formula	symmetry	functional	result
Si$_{45}$GeAu$_2$	C2/c	ML-r2SCAN	estimated band gap 0.3 eV
K$_2$LaBiTe$_4$	P2/m	ML-r²SCAN+rVV10	bulk elastic modulus 30 GPa